Within ML-r²SCAN+rVV10 with HSE06 band edges, the ZrS₂(0001)/MoSe₂(0001) heterointerface is found to have a valence-band offset (ZrS₂ minus MoSe₂) of -1.21 eV.

Within ML-r²SCAN+rVV10 with HSE06 band edges, the NaInS₂(101̄4)/BaSnO₃(110) heterointerface, coincidence cell 2 is found to have a valence-band offset (NaInS₂ minus BaSnO₃) of 1.90 eV.